# Approximate values from a learned model for materials that may not exist (not simulated directly)

## cubic GaNiHfLi (511) (F-43m)
ML-r²SCAN results
surface energy per unit area: 1.91 J m⁻²

## monoclinic Mn6Sb4OTe (10-1) (Cm)
ML-r²SCAN results
surface energy per unit area: 0.43 J m⁻²

## tetragonal ZrSc2S2 (001) (I4/mmm)
ML-r²SCAN results
surface energy per unit area: 0.68 J m⁻²

## monoclinic Y2LaC4 (11-2) (C2/m)
ML-r²SCAN results
surface energy per unit area: 0.88 J m⁻²

## CaGa2PbN4 (Pmn21), (010) surface
ML-r2SCAN+rVV10 results
surface energy per unit area: 1.22 J m⁻²

## cubic Sb3ON3 (100) (I-43m)
ML-r²SCAN results
surface energy per unit area: 0.46 J m⁻²

## hexagonal PtFe7In2Al14Tb8 (20-21) (P6/m)
ML-r²SCAN results
surface energy per unit area: 1.46 J m⁻²

## Li2Cd2O3 (P21/c), (001) surface
ML-r²SCAN results
surface energy per unit area: 0.79 J m⁻²

## trigonal InRu2 (0001) (P-3m1)
ML-r²SCAN results
surface energy per unit area: 1.13 J m⁻²

## tetragonal Pd6Cu3Co2InTi (114) (I4/mmm)
ML-r²SCAN results
surface energy per unit area: 1.60 J m⁻²

## ScNiSe (P63/mmc), (10-11) surface
ML-PBEsol results
surface energy per unit area: 0.94 J m⁻²

## trigonal Bi6Au11ReSb12Se6 (0001) (P-3)
ML-r²SCAN results
surface energy per unit area: 0.37 J m⁻²

## triclinic AlRbAs2Se5 (1-12) (P1)
ML-r²SCAN results
surface energy per unit area: 0.22 J m⁻²

## orthorhombic TiNi3Y (021) (Cmcm)
ML-PBEsol results
surface energy per unit area: 1.93 J m⁻²

## LaGaGe (P63/mmc), (11-24) surface
ML-r²SCAN results
surface energy per unit area: 0.86 J m⁻²

## tetragonal Sn4PtPd15 (103) (P4/mmm)
ML-r²SCAN results
surface energy per unit area: 1.48 J m⁻²

## orthorhombic PdMnGe (110) (Ima2)
ML-r²SCAN results
surface energy per unit area: 1.17 J m⁻²

## CuAg2Au (P4mm), (102) surface
ML-r²SCAN results
surface energy per unit area: 1.05 J m⁻²

## tetragonal Ga2Cu (104) (P4/mmm)
ML-r²SCAN results
surface energy per unit area: 0.90 J m⁻²

## GdGaO3 (Pnma), (100) surface
ML-r²SCAN results
surface energy per unit area: 1.42 J m⁻²

## (SeF3)(BiF4) (P63mc), (10-11) surface
ML-r2SCAN+rVV10 results
surface energy per unit area: 0.26 J m⁻²

## tetragonal V16PtBi15O64 (001) (I-4m2)
ML-r²SCAN results
surface energy per unit area: 0.56 J m⁻²

## cubic SnNb7 (111) (F4132)
ML-r²SCAN results
surface energy per unit area: 2.21 J m⁻²

## tetragonal NiMnBaAs2 (001) (I-4m2)
ML-r²SCAN results
surface energy per unit area: 0.67 J m⁻²

## La3SnTa2 (Pmmn), (011) surface
ML-r2SCAN+rVV10 results
surface energy per unit area: 1.15 J m⁻²

## orthorhombic La5Ca2 (021) (Ibam)
ML-r²SCAN results
surface energy per unit area: 0.70 J m⁻²

## tetragonal TiTa2Si (100) (P42/nbc)
ML-r²SCAN results
surface energy per unit area: 2.47 J m⁻²

## hexagonal Ti4HfP5 (10-13) (P63/mmc)
ML-r²SCAN results
surface energy per unit area: 1.66 J m⁻²

## orthorhombic Al2Rh2GeSi (010) (Pnma)
ML-r²SCAN results
surface energy per unit area: 1.41 J m⁻²

## rhombohedral Nb10Ca5Si8Ge4 (0001) (R3)
ML-r²SCAN results
surface energy per unit area: 1.36 J m⁻²

## monoclinic IrZr4Si4 (111) (C2/m)
ML-r²SCAN results
surface energy per unit area: 2.01 J m⁻²

## cubic CuRh4Ta (110) (F-43m)
ML-r²SCAN results
surface energy per unit area: 2.27 J m⁻²